Approximate values from a learned model for real and hypothetical materials.

Fe$_{4}$CaO$_{8}$ (No. 8); ML-r2SCAN+U and HSE06; static dielectric constant: 19.0
Y$_{2}$Nb$_{2}$Bi$_{4}$As$_{2}$PtRh$_{4}$ (No. 4); ML-r2SCAN; static dielectric constant: 27.5
C$_{11}$H$_{16}$BrN (No. 4); ML-r2SCAN and r2SCAN+rVV10; static dielectric constant: 3.84
Cu2PtZrO5 (Pnma); ML-r2SCAN; static dielectric constant: 16.8
Y$_{2}$Ba$_{2}$O$_{5}$ (No. 62); ML-r2SCAN; static dielectric constant: 17.0
BiMnSbO$_{6}$ (No. 187); ML-r2SCAN+U and HSE06; static dielectric constant: 26.2
GeO$_{2}$N (No. 6); ML-r2SCAN and r2SCAN+rVV10; static dielectric constant: 4.55
AlSbO$_{3}$ (No. 160); ML-r2SCAN; static dielectric constant: 13.0
Nd9Al5S21 (R3); ML-r2SCAN; static dielectric constant: 18.2
CaTmLuAl2ZnO8 (Pnma); ML-HSE06; static dielectric constant: 18.9
RuTiSrO$_{6}$ (No. 1); ML-r2SCAN and HSE06; static dielectric constant: 19.8
K4TcF6 (R-3c); ML-r2SCAN; static dielectric constant: 6.18